Crystal	Symmetry	Method	Characteristic Debye temperature Θ [K]
Sr8In9Sn3Ru4	P4_2/m	ML-r2SCAN	221
Ba12CuAgRh2Au4	P4mm	ML-r2SCAN	125
Bi4Se3	P2_1/c	ML-r²SCAN+rVV10	140
Sr2CuSbO6	I4/m	ML-r²SCAN+U	454